## AsPSe₈Ta₂ (P3m1)
ML-r2SCAN+rVV10 results
lowest plasma frequency: 0.45 eV

## Ba₃Ga₄Ge₄ (P2/m)
ML-r²SCAN results
lowest plasma frequency: 1.76 eV

## Ta4Sc3Mo4 (C2/m)
ML-r²SCAN results
lowest plasma frequency: 2.52 eV

## PdTc₃V₂ (Cmmm)
ML-r²SCAN results
lowest plasma frequency: 3.70 eV

## Ge₆NbRu₆ (P6/mmm)
ML-r²SCAN results
lowest plasma frequency: 2.28 eV

## NiPtSi (Pnma)
ML-r²SCAN results
lowest plasma frequency: 3.72 eV

## La₁₀Sb₃Te₃ (P6̄2m)
ML-r2SCAN+rVV10 results
lowest plasma frequency: 1.88 eV

## BeLaSi₂ (P3̄m1)
ML-r²SCAN results
lowest plasma frequency: 2.27 eV

## In₂SrY (Pmmm)
ML-r²SCAN results
lowest plasma frequency: 3.28 eV

## Nb₃Pd₃₅Ru₇Sc₁₄Zn (Cmmm)
ML-r²SCAN results
lowest plasma frequency: 2.06 eV

## Al₃Pd₂Ru (P4/mmm)
ML-r²SCAN results
lowest plasma frequency: 4.60 eV

## LaMgAg (Immm)
ML-r²SCAN results
lowest plasma frequency: 3.11 eV

## Au₅Ba₆P (Cmmm)
ML-r²SCAN results
lowest plasma frequency: 2.39 eV

## BGa₂Ge₅La₃ (P3̄m1)
ML-r²SCAN results
lowest plasma frequency: 2.23 eV

## AlBaSi (P6₃/mmc)
ML-r²SCAN results
lowest plasma frequency: 2.22 eV

## Co₂Ge₃MgNi₄ (Immm)
ML-r²SCAN results
lowest plasma frequency: 2.16 eV

## Ge₂Mn₅SrW₂ (P4/mbm)
ML-r²SCAN results
lowest plasma frequency: 1.48 eV

## GaIrLa₂ (Pnma)
ML-r²SCAN results
lowest plasma frequency: 1.90 eV

## Sr2Ag3Al9 (C2/c)
ML-r²SCAN results
lowest plasma frequency: 2.47 eV

## AlBa₂GeMg₄Pt₂ (I4mm)
ML-r²SCAN results
lowest plasma frequency: 2.61 eV

## Ce8GeSe3O4 (R-3m)
ML-r2SCAN+rVV10 results
lowest plasma frequency: 1.08 eV

## Ge₃La₄Pd₄Sb (Cmmm)
ML-r²SCAN results
lowest plasma frequency: 1.71 eV

## Mg₅NiPtY (P4̄2m)
ML-r²SCAN results
lowest plasma frequency: 3.86 eV

## B₂NiPt₃ (C2/m)
ML-r²SCAN results
lowest plasma frequency: 4.41 eV

## Al₂Y₃Zn₉ (Immm)
ML-r²SCAN results
lowest plasma frequency: 3.46 eV

## Cr₆Ir₂Sc (C2/m)
ML-r²SCAN results
lowest plasma frequency: 1.74 eV

## Ag₃GeTe₃ (R3̄)
ML-r2SCAN+rVV10 results
lowest plasma frequency: 1.41 eV

## Ba5CaAg4 (C2/m)
ML-r²SCAN results
lowest plasma frequency: 1.78 eV

## Ag₆F₁₂V (R3̄)
ML-r²SCAN results
lowest plasma frequency: 0.27 eV

## AsBa₂NiRh₂ (P6̄m2)
ML-r2SCAN+rVV10 results
lowest plasma frequency: 0.60 eV

## Ir₃Pd₂Y₈ (Pbca)
ML-r²SCAN results
lowest plasma frequency: 1.65 eV

## CaCd₃La₂Se₆ (C2/m)
ML-r2SCAN+rVV10 results
lowest plasma frequency: 1.64 eV